Machine-learning estimates, not calculations

film of AuZn (100) (Pm-3m) on Nb5Se4 (100) (I4/m)
functional: ML-r²SCAN+rVV10
work per unit area to separate the interface into two free surfaces: 0.89 J/m^2

film of LaCd (110) (Pm-3m) on LaMg (100) (Pm-3m)
functional: ML-r²SCAN+rVV10
work per unit area to separate the interface into two free surfaces: 1.5 J/m^2

P-31c Ti3O(10-10) on R-3m Ti5Al2C3(0001)
functional: ML-r²SCAN+rVV10
work per unit area to separate the interface into two free surfaces: 3.48 J/m^2

film of LaTaO4 (100) (P2_1/c) on CuBr (110) (F-43m)
functional: ML-r²SCAN+rVV10
work per unit area to separate the interface into two free surfaces: 0.64 J/m^2

P63/mmc PtSn(10-10) on Pnma Cr3C2(100)
functional: ML-r²SCAN+rVV10
work per unit area to separate the interface into two free surfaces: 2.69 J/m^2

P6/mmm NbAu2(10-10) on Pm-3m ScPd3(100)
functional: ML-r²SCAN+rVV10
work per unit area to separate the interface into two free surfaces: 4.62 J/m^2

Co(0001) on C(111) (diamond structure)
functional: ML-r²SCAN+rVV10
remark: this method failed its lab check
reversible work per unit area to separate the interface into two free surfaces: 2.39 J/m^2

film of SrCaSn (100) (Pnma) on Cu2ZnGeS4 (103) (I-42m)
functional: ML-r²SCAN+rVV10
work per unit area to separate the interface into two free surfaces: 1.51 J/m^2

film of PtSe2 (0001) (P-3m1) on Na2O (111) (Fm-3m)
functional: ML-r²SCAN+rVV10
remark: this method failed a lab check: work of separation
work per unit area to separate the interface into two free surfaces: 0.53 J/m^2

Pm-3m CsCl(110) on I4/mmm Bi2O2Se(103)
functional: ML-r²SCAN+rVV10
work per unit area to separate the interface into two free surfaces: 0.43 J/m^2

film of YB2 (10-11) (P6/mmm) on ZrN (100) (Fm-3m)
functional: ML-r²SCAN+rVV10
work per unit area to separate the interface into two free surfaces: 1.89 J/m^2

film of Co (111) (Fm-3m) on HgF2 (111) (Fm-3m)
functional: ML-r²SCAN+rVV10
remark: this method failed a lab check: work of separation
work per unit area to separate the interface into two free surfaces: 2.25 J/m^2

film of Ni3P (100) (I-4) on Ca4As2O (001) (I4/mmm)
functional: ML-r²SCAN+rVV10
remark: this method failed a lab check: work of separation
work per unit area to separate the interface into two free surfaces: 1.78 J/m^2

film of WC (11-20) (P-6m2) on Ti3AlC (111) (Pm-3m)
functional: ML-r²SCAN+rVV10
work per unit area to separate the interface into two free surfaces: 5.93 J/m^2

Fm-3m Cs2TeCl6(110) on P-3m1 Ba3MgNb2O9(11-20)
functional: ML-r²SCAN+rVV10
work per unit area to separate the interface into two free surfaces: 0.68 J/m^2

film of ZnPdF6 (0001) (R-3) on SeO2 (100) (P4_2/mbc)
functional: ML-r²SCAN+rVV10
work per unit area to separate the interface into two free surfaces: 0.16 J/m^2

C2/m Nb2Se(001) on I41/a CaWO4(101)
functional: ML-r²SCAN+rVV10
remark: this method failed a lab check: work of separation
work per unit area to separate the interface into two free surfaces: 0.64 J/m^2

film of NiSb2 (010) (Pnnm) on MnIr (110) (P4/mmm)
functional: ML-r²SCAN+rVV10
work per unit area to separate the interface into two free surfaces: 2.63 J/m^2

film of IrO2 (110) (P4_2/mnm) on Pd2B (010) (Pnnm)
functional: ML-r²SCAN+rVV10
work per unit area to separate the interface into two free surfaces: 2.62 J/m^2

Cd (0001)/TiAl-terminated antiperovskite-structured Ti3AlC (111) interface
functional: ML-r²SCAN+rVV10
remark: this method has passed no lab check, and failed one on pairs that react
reversible work per unit area to separate the interface into two free surfaces: 2.16 J/m^2

film of LiZnN (100) (F-43m) on Ba2ZnAs2 (010) (Ibam)
functional: ML-r²SCAN+rVV10
work per unit area to separate the interface into two free surfaces: 1.25 J/m^2

Fd-3m LaRu2(100) on P-3m1 ZrS2(0001)
functional: ML-r²SCAN+rVV10
remark: this method failed a lab check: work of separation
work per unit area to separate the interface into two free surfaces: 1.69 J/m^2

film of Ti (10-11) (P6_3/mmc) on Y3Ge5 (011) (Fdd2)
functional: ML-r²SCAN+rVV10
work per unit area to separate the interface into two free surfaces: 3.55 J/m^2

film of VB2 (10-11) (P6/mmm) on WB (001) (I4_1/amd)
functional: ML-r²SCAN+rVV10
work per unit area to separate the interface into two free surfaces: 3.61 J/m^2